Surrogate-model predictions

## Mo₃Si (110) (Pm-3n)/V₈N (110) (P4₂/mnm) stack
ML-r²SCAN+rVV10 results
work of separation: 5.4 J m-2